Surrogate-model predictions

* HfO2 in Pca21, Cr migration by the interstitial mechanism, polar orthorhombic, charge +2: ML-r2SCAN diffusion barrier 2.78 eV
* HfZrO4 in Pc, nearest-neighbour configuration of Sc substituting for Hf and Y substituting for Zr, an ordered alloy: ML-predicted HSE06 pair binding energy for a Fermi level at the conduction band's bottom -0.14 eV
* alpha-Al2O3 in R-3c, Lu on Al's site next to a vacancy of O: estimated HSE06 (remark: shallow levels aren't counted) transition level above valence band (+2/+1) 3.36 eV
* wurtzite GaN, Ta on Ga's site next to a vacancy of Ga: ML-estimated HSE06 binding energy (positive if they attract) (Fermi level at the valence band's top) 0.08 eV